ML estimates for possibly hypothetical materials.

potassium strontium chromium oxide (K₂SrCr₂O₈) (R-3m, no. 166) was studied in ML-hybrid DFT (HSE06), where its electronic contribution to the dielectric constant equals 3.01.

Within ML-DFT (r2SCAN), Cu2IrO5 (Cmmm) is found to have a compression modulus of 174 GPa.